Surrogate-model predictions

## zinc-blende GaP, phosphorus self-interstitial complexed with chlorine incorporated on the phosphorus sublattice (Pᵢ–Cl_P)
surrogate HSE06 results
complex binding energy (E_F at midgap, energy cost of separating the pair): 1.68 eV

## bixbyite In2O3 (Ia-3), Mg on In's site next to interstitial O
surrogate HSE06 results
remark: shallow levels aren't counted
ε(0/1-) − E_v: 1.71 eV

## alpha-quartz GeO2 (P3121), In on Ge's site next to Lu on Ge's site
ML-predicted HSE06 results
complex binding energy ((In_Ge–Lu_Ge)¹⁻ formed from In_Ge¹⁻ + Lu_Ge⁰, energy cost of separating the pair): 0.5 eV

## monoclinic ZrO₂ (P2₁/c), silicon incorporated on the zirconium sublattice complexed with cadmium incorporated on the zirconium sublattice (Si_Zr–Cd_Zr)
ML-predicted HSE06 results
remark: shallow levels aren't counted
ε(1+/0) − E_v: 0.66 eV

## ZrSiO₄ (I4₁/amd), manganese in an interstitial position complexed with magnesium incorporated on the zirconium sublattice (Mnᵢ–Mg_Zr)
ML-predicted HSE06 results
complex binding energy ((Mg_Zr–Mnᵢ)²⁻ formed from Mg_Zr²⁻ + Mnᵢ⁰, energy cost of separating the pair): 0.46 eV

## zinc-blende GaAs (F-43m), Cd on Ga's site next to Y on Ga's site
ML-estimated HSE06 results
complex binding energy ((Cd_Ga–Y_Ga)¹⁻ formed from Cd_Ga¹⁻ + Y_Ga⁰, energy cost of separating the pair): -0.01 eV

## rutile (TiO₂), cobalt in an interstitial position complexed with germanium incorporated on the titanium sublattice (Coᵢ–Ge_Ti)
ML-HSE06 results
complex binding energy ((Ge_Ti–Coᵢ)⁰ formed from Ge_Ti⁰ + Coᵢ⁰, energy cost of separating the pair): 0.09 eV

## monoclinic HfO₂ (P2₁/c), nickel incorporated on the hafnium sublattice complexed with indium incorporated on the hafnium sublattice (Ni_Hf–In_Hf)
ML-estimated HSE06 results
complex binding energy ((In_Hf–Ni_Hf)⁰ formed from In_Hf¹⁻ + Ni_Hf¹⁺, energy cost of separating the pair): 0.58 eV

## wurtzite AlN (P6₃mc), lithium incorporated on the aluminum sublattice complexed with iron incorporated on the aluminum sublattice (Li_Al–Fe_Al)
ML-predicted HSE06 results
remark: shallow levels aren't counted
E_c − ε(2-/3-): 0.96 eV

## C-type Y₂O₃, oxygen self-interstitial complexed with chlorine incorporated on the oxygen sublattice (Oᵢ–Cl_O)
ML-HSE06 results
remark: shallow levels aren't counted
ε(1+/1-) − E_v: 1.87 eV

## 4H-SiC, scandium incorporated on the carbon sublattice complexed with fluorine incorporated on the carbon sublattice (Sc_C–F_C)
ML-predicted HSE06 results
complex binding energy (E_F at the VBM, energy cost of separating the pair): -0.28 eV

## zircon-type HfSiO₄, zinc incorporated on the silicon sublattice complexed with aluminum incorporated on the hafnium sublattice (Zn_Si–Al_Hf)
estimated HSE06 results
complex binding energy ((Al_Hf–Zn_Si)¹⁻ formed from Al_Hf¹⁻ + Zn_Si⁰, energy cost of separating the pair): 0.92 eV